formula, symmetry, case, theory, result
Hf3Ni4N4, R-3, (11-20) surface, ML-r2SCAN meta-GGA, vacuum work function 3.84 eV
Pd₂Th₅O₁₂, I4mm, "neutral missing O atom, O-rich", ML-r2SCAN meta-GGA, defect formation energy 2.26 eV
Ag₂ZnIn₂S₅, C222₁, temperature: 300, ML-r2SCAN meta-GGA, "directionally averaged lattice thermal conductivity κ_l at 300 K for a monoisotopic composition (Peierls–Boltzmann equation, r2SCAN) 1.05 W m-1 K-1"
trigonal BaMg₂As₂(0001)/cubic PbS(111) heterostructure, -, -, ML-r2SCAN+rVV10 with HSE06 band edges, valence band lineup (BaMg₂As₂ measured from PbS) -0.05 eV